These calculated values have been blurred a little, so none is exact

- wurtzite ZnO, Li substituting for Zn and a vacancy on the Zn sublattice side by side: approximate HSE06 (remark: Li_Zn probably holds its hole too weakly here) complex binding energy for total charge -3 -1.43 eV
- baddeleyite-type HfO2, Mg on Hf's site next to Sr on Hf's site: approximate HSE06 (remark: Mg_Hf–Sr_Hf(-4) may not be converged) equilibrium binding energy at mid-gap -0.58 eV
- monoclinic ZrO2 [P21/c], H_i-H_i pair: approximate HSE06 binding energy in the neutral charge state 2.9 eV
- Si-I, B_Si-Ni_i pair: approximate HSE06 pair binding energy for a Fermi level at mid-gap 0.28 eV
- wurtzite AlN [P63mc], one Si atom in place of a host Al atom and Ge occupying one Al site on neighbouring sites: approximate HSE06 binding energy of the complex formed via Ge_Al(-1) + Si_Al(+1) → Ge_Al–Si_Al(0) 1.36 eV
- litharge-type SnO, complex of the Sn vacancy and a H_i interstitial: approximate HSE06 binding energy (positive if they attract) (between neutral defects) 2.64 eV
- α-quartz SiO2 [P3221], complex of S in place of one O atom and a Na interstitial: approximate HSE06 reaction energy gain for S_O(0) + Na_i(0) → S_O–Na_i(0) 0.72 eV
- α-Al2O3 [R-3c], C replacing an Al atom paired with a Ge_Al substitution: approximate HSE06 reaction energy gain for C_Al(0) + Ge_Al(+1) → C_Al–Ge_Al(+1) 0.33 eV
- 2H-WS2, complex of a N atom occupying a S site and Nb in place of one W atom: approximate HSE06 charge-neutral pair binding energy 0.6 eV
- diamond (C), single Ge atom replacing C with a single C vacancy as its nearest neighbour: approximate HSE06 binding energy (positive if they attract) (between neutral defects) 5.26 eV
- h-BN, B_N substitutional defect and the Mg_B substitutional defect side by side: approximate HSE06 energy lowering upon pairing, B_N(0) + Mg_B(-1) → B_N–Mg_B(-1) 2.4 eV
- 4H-SiC, nearest-neighbor pair of N replacing a C atom and an Al_Si substitution: approximate HSE06 binding energy with the Fermi level at mid-gap 1.11 eV
- zircon-type HfSiO4, first-neighbour pair formed by the V_Si defect and F at a site normally held by O: approximate HSE06 (remark: the host may rearrange around F_O–v_Si(+2); a lower state of F_O–v_Si(+2) may be missing; F_O–v_Si can rearrange into a lower defect; v_Si(+1) can rearrange into a lower defect; the host may rearrange around v_Si(+1); v_Si can rearrange into a lower defect) fixed-charge binding energy (q = +2) 3.55 eV
- zinc-blende GaAs [F-43m], nearest-neighbor pair of silicon on the gallium site and an indium atom occupying a gallium site: approximate HSE06 binding energy (positive if they attract) (between neutral defects) -0.48 eV
- beta-Si3N4 [P63/m], C_Si-Ge_Si pair: approximate HSE06 fixed-charge binding energy for C_Si(-2) + Ge_Si(0) → C_Si–Ge_Si(-2) 0.32 eV
- crystalline InGaZnO4, with Ga and Zn ordered in rows, Si_Ga-V_In complex: approximate HSE06 (remark: Si_Ga–v_In can rearrange into a lower defect) pair binding energy (Si_Ga(+1) + v_In(-3) → Si_Ga–v_In(-2)) 0.77 eV
- zinc-blende GaP, interstitial H next to interstitial H: approximate HSE06 stabilization energy of the pair in H_i(-1) + H_i(+1) → H_i–H_i(0) 2.35 eV
- quartz-type GeO2, P on the Ge sublattice paired with a vacancy left by a missing Ge atom at nearest-neighbour distance: approximate HSE06 (remark: the host may rearrange around P_Ge–v_Ge(0); P_Ge–v_Ge can rearrange into a lower defect; v_Ge can rearrange into a lower defect) fixed-charge binding energy (q = 0) 1.65 eV
- zinc-blende SiGe [F-43m], substitutional As on the Si site and substitutional Sn on the Ge site side by side, an ordered alloy: approximate HSE06 (remark: As_Si–Sn_Ge(+1) can rearrange into a lower defect; Sn_Ge(0) can rearrange into a lower defect) binding energy of the pair in charge state +1 0.33 eV
- hexagonal GaN, C on N's site next to Cd on Ga's site: approximate HSE06 binding energy associated with C_N(-1) + Cd_Ga(-1) → C_N–Cd_Ga(-2) -0.89 eV
- diamond-cubic Ge [Fd-3m], 1NN complex of an extra H atom between lattice sites with substitutional Si on the Ge site: approximate HSE06 Fermi-level-dependent binding energy at mid-gap 0.09 eV
- monoclinic Ga2O3, nitrogen at an oxygen site beside indium replacing a gallium atom: approximate HSE06 binding energy of the pair in charge state +1 0.22 eV
- Si2N2O [Cmc21], one P atom in place of a host Si atom directly beside Al at a site normally held by Si: approximate HSE06 binding energy (positive if they attract) (Al_Si(0) + P_Si(+1) → Al_Si–P_Si(+1)) 0.42 eV
- anatase TiO2, Al at a site normally held by Ti with F substituting for O as its nearest neighbour: approximate HSE06 fixed-charge binding energy for Al_Ti(0) + F_O(+1) → Al_Ti–F_O(+1) 0.48 eV